Estimates, from a fitted model

For each compound: ML-estimated band gap [electron volts]; ML-estimated volume per atom V₀ [Å³ per atom]
EuSc₂O₄ (No. 62): 2.74, 12.54
EuHoO₃: 3.86, 14.24
LuAgS₂O₈: 5.38, 12.84
Cu₃Bi₆IS₉.₈O₀.₂ (No. 62): 0.71, 23.8
Sr₂Ca₂Cr₂S: 0.75, 30.0
Ba₁.₇₆₄H₂.₅₂₉I₀.₃Cl₀.₇: 3.16, 22.0
O₂Se₂Sr₂Ti: 1.17, 20.2
Al₀.₉Ga₀.₁As₀.₃Sb₀.₇: 1.51, 26.9